Machine-learning estimates, not calculations

compound, method, remark, interfacial work of separation [J m-2]
orthorhombic YAlO3 (110) covered by hexagonal BaAl2O4 (0001), surrogate r²SCAN+rVV10, -, 2.17
W (110) [Im-3m] covered by hexagonal MnAs (10-10), surrogate r²SCAN+rVV10, -, 2.98
orthorhombic CaH2 (001) covered by TaN (10-10) [P-62m], surrogate r²SCAN+rVV10, this method failed a lab check: work of separation, 1.96
cubic TiRe (100) covered by orthorhombic Pd3S (001), surrogate r²SCAN+rVV10, -, 4.49
orthorhombic OsP2 (010) covered by 6H SiC (10-10), surrogate r²SCAN+rVV10, -, 4.58
orthorhombic BeAl2O4 (100) covered by trigonal SiTe2 (10-10), surrogate r²SCAN+rVV10, this method failed a lab check: work of separation, 0.48
hexagonal KSnAs (10-10) covered by tetragonal Ba2ZnN2 (001), surrogate r²SCAN+rVV10, -, 1.02
cubic MgAl2O4 (100) covered by tetragonal CoPt (001), surrogate r²SCAN+rVV10, this method failed a lab check: work of separation, 2.06
cubic Cu (110) covered by tetragonal PdHg (110), surrogate r²SCAN+rVV10, -, 2.5
cubic NbRuSb (110) covered by cubic CdSe (110), surrogate r²SCAN+rVV10, -, 1.7
monoclinic In2Si2O7 (010) covered by rhombohedral RbSmO2 (10-11), surrogate r²SCAN+rVV10, -, 1.36
Cu (001)–RuO2 (110) interface, surrogate r²SCAN+rVV10, "this method has passed no lab check, and failed one on pairs that react", 2.05
cubic PdSb2 (110) covered by cubic Nb3Te (110), surrogate r²SCAN+rVV10, -, 3.6
monoclinic TaSb2 (001) covered by hexagonal WC (11-20), surrogate r²SCAN+rVV10, -, 4.79
P63/mmc Pm(0001) on Fm-3m NiSi2(111), surrogate r²SCAN+rVV10, -, 3.57
hexagonal ScB2 (11-20) covered by hexagonal LiPd (0001), surrogate r²SCAN+rVV10, -, 3.46
cubic HfMo2 (111) covered by rhombohedral Pt3Te4 (0001), surrogate r²SCAN+rVV10, -, 2.52
Fm-3m YSe(100) on Fm-3m AgCl(110), surrogate r²SCAN+rVV10, this method failed a lab check: work of separation, 1.26
cubic CaSe (100) covered by cubic LaPt2 (100), surrogate r²SCAN+rVV10, this method failed a lab check: work of separation, 0.96
R-3m Sb2Te2Se(0001) on Fm-3m ZrO2(110), surrogate r²SCAN+rVV10, -, 0.45
Fm-3m Xe(110) on I4/mmm Bi2O2Se(101), surrogate r²SCAN+rVV10, -, 0.18
tetragonal CuInSe2 (110) covered by hexagonal SrPd5 (10-10), surrogate r²SCAN+rVV10, this method failed a lab check: work of separation, 1.88
cubic ThTe (110) covered by hexagonal Hf5Ge3 (10-10), surrogate r²SCAN+rVV10, -, 2.65
rhombohedral B13C2 (0001) covered by hexagonal Ru (10-11), surrogate r²SCAN+rVV10, -, 4.89
P4/mmm FePt(100) on P-62m TaN(11-20), surrogate r²SCAN+rVV10, -, 2.93
cubic CaO (100) covered by orthorhombic CuSe2 (010), surrogate r²SCAN+rVV10, this method failed a lab check: work of separation, 0.41
Pm-3m Cu3Au(111) on Pnma Sr2Si(010), surrogate r²SCAN+rVV10, this method failed a lab check: work of separation, 2.01
Fm-3m Al(111) on P212121 ZnO2H2(001), surrogate r²SCAN+rVV10, this method failed a lab check: work of separation, 1.27
tetragonal Pd4S (110) covered by tetragonal TaNi2 (112), surrogate r²SCAN+rVV10, -, 4.9
hexagonal YCuO2 (11-20) covered by cubic Fe3O4 (100), surrogate r²SCAN+rVV10, this method failed a lab check: work of separation, 1.78
tetragonal MoO2 (100) covered by cubic ScNi2 (111), surrogate r²SCAN+rVV10, -, 3.09
cubic Na2Se (111) covered by hexagonal AlB2 (10-11), surrogate r²SCAN+rVV10, this method failed a lab check: work of separation, 0.71